Estimated by a model fitted to DFT

When hafnium migration by the vacancy mechanism in SiC (F-43m) (3C, on Si's site, paired with a vacancy of Si, charge +2) is calculated with estimated r2SCAN, the migration barrier is 4.69 eV.
We ran ML-estimated r2SCAN on Mn_N + V_N complex in ZrN (Fm-3m) (rock-salt) and found that its hopping barrier for long-range diffusion is 3.68 eV.
We ran surrogate r2SCAN on interstitial Sc atoms, q = +3 in cuprite Cu2O and found that its long-range migration barrier is 0.62 eV.
We ran ML-estimated HSE06 on H_int [+1] in SiO2 (P3221) (α-quartz) and found that its rate-limiting migration barrier is 0.5 eV.